| Formula | Symmetry | Case | Functional | Result |
|---|---|---|---|---|
| Y4Sn5Ge2 | P2/m, no. 10 | - | ML-r²SCAN | spectral reflectance R(λ) at 633 nm 59.0 % |
| C4H8ClCuOS | P21/c, no. 14 | - | ML-r²SCAN+rVV10 | energy of formation including the spin-orbit interaction -0.30 eV atom⁻¹ |
| In0.5625Al0.4375As0.1875P0.8125/In0.1875Al0.75Ga0.0625As on AlP0.375Sb0.625(001) | - | - | ML-HSE06 + SOC | estimated E_g(second layer) 1.69 eV |
| Ag2ScAlTe4 | I-4, no. 82 | - | ML-r²SCAN+rVV10 | valence-band hole effective mass within the ab plane 1.66 m_e |
| K2CdGeSe2S2 | Fmm2, no. 42 | - | ML-r²SCAN | energy of zero-point lattice vibrations 28.2 meV per atom |
| Y3AsTe3 | P63/m | - | ML-r²SCAN + SOC | r²SCAN energy gap with spin-orbit interaction 0.29 eV |
| Li5AgTa2Te8 | I-4m2, no. 119 | - | ML-r²SCAN | elastic modulus 13.8 GPa |
| BiGaO3 | R3c, no. 161 | - | ML-r²SCAN shifted to the HSE06 gap + SOC | refractive index n (λ = 589 nm) 2.45 |
| Sr2RaH6 | P-62m, no. 189 | - | ML-r²SCAN | mean atomic volume 16.0 Å^3/atom |
| Pt8RuIn2 | Immm, no. 71 | - | ML-r²SCAN | mean acoustic wave velocity 2.15 km/s |
| Y2MoTe3Se12 | Pnma, no. 62 | neutral missing Mo atom, Mo-rich | ML-r²SCAN+rVV10 | ΔM_net 0.02 μ_B |
| Hf3ON | R3c, no. 161 | - | ML-r²SCAN | ε_2 at 5 eV excluding the intraband (Drude) term 5.90 |